Learned estimates of DFT results for materials that may not exist

With ML-r²SCAN+U+rVV10, we obtain for NaCuBr3 in C2/c a predicted band gap of 0.92 eV.

Calculations on As1 Bi4 S8 Sn1 Sr1(2-1-16) in R3, #146 (from the bulk band edges) with ML-r²SCAN+rVV10 yield an ionization energy of 4.82 eV.

Calculations on Ge2 Na2 O7 Sn2(0001) in P-3, #147 with ML-r2SCAN yield an ionization energy of 4.64 eV.

Calculations on Au4 Sb2 Sn1 in C2/c, #15 with ML-r2SCAN yield a plasma frequency of 4.28 eV.

Calculations on a-Hf0.35Ba0.3Zr0.19Si0.16O1.7 with ML-r²SCAN+rVV10 (remark: a learned potential made the glass) yield a Young's modulus of 79 GPa.

Calculations on a-Si0.68Sr0.26Ti0.06O1.74 with ML-r2SCAN (remark: a learned potential made the glass) yield a predicted gap with tail states of 3.46 eV.

Calculations on In0.5Ga0.5P/AlAs0.125P0.875 on AlP0.6875Sb0.3125(001) with ML-HSE06 with spin–orbit coupling (remark: this method failed a lab check) yield a hole barrier from the first layer into the second of 0.33 eV.

Calculations on Na and Sb on each other's sites in Na7 O6 Sb1 in R3, #146 (charge: 0) with ML-r2SCAN yield an energy to exchange two nearby atoms of 2.91 eV.

With ML-r²SCAN+rVV10, we obtain for V(110)/ML ZrS2 a unrelaxed work of separation of 3.41 J/m².

With ML-r2SCAN, we obtain for B2 C2 Mg1(001) in Cmce, #64 a surface energy of 1.57 J/m².

Calculations on amorphous S oxynitride with 40% N with ML-r²SCAN+rVV10 (remark: a learned potential made the glass) yield a density of 2.99 g/cm³.

With ML-r2SCAN, we obtain for InTi on amorphous SiO2 (remark: a learned potential made the glass) a unrelaxed work of separation of 0.37 J/m².

Calculations on In1 Pt1 Tm1(101) in Pnma, #62 with ML-r2SCAN yield a work function of 3.68 eV.

With ML-BEEF-vdW, on RPBE's structures, we obtain for Sc3 Se8(22-43) in R-3, #148 an adsorption energy of CO by BEEF-vdW of -0.46 eV.

Calculations on a neutral Se vacancy in Zn5W3Se4S7 in P-1 (Se-rich) with ML-r²SCAN+rVV10 yield a formation energy of 2.92 eV.

Calculations on a-Ga0.77Si0.23O1.61 with ML-r²SCAN+rVV10 (remark: a learned potential made the glass) yield a density of 4.39 g/cm³.

Calculations on phosphorus on the germanium site in Fe2 Ge3 in Pbcn, #60 with ML-HSE06 (remark: further charges may be stable) yield a transition level above valence band (+1/0) of 0.91 eV.

Calculations on Ba4 O5 Pd1 Sc3 in Cmcm, #63 with ML-r²SCAN, from the Fermi surface yield a mean plasma frequency of 1.72 eV.

With ML-HSE06, we obtain for N4 Sr2 Ta1 Y1 in Pmn21, #31 an electronic permittivity of 4.86.

With ML-HSE06, we obtain for Rb3InO3 in Cmce a formation energy of -1.33 eV per atom.

Calculations on a-Ag0.21Ge0.52Te0.27 with ML-r²SCAN with HSE06's shift (remark: a learned potential made the glass; this method failed a lab check) yield a predicted Tauc gap of 0.27 eV.

Calculations on a-Sn0.12Sb0.22Te0.58Se0.08 with ML-r²SCAN+rVV10 (remark: a learned potential made the glass) yield a formation energy of -0.04 eV/atom.

With ML-r²SCAN+rVV10, we obtain for Fe1 K1 Se2(010) in Cmc21, #36 (from the bulk band edges) an ionization energy of 4.33 eV.

With ML-r²SCAN+U, we obtain for Cd1 Cr1 F5(11-1) in C2/c, #15 a surface energy of 0.60 J/m².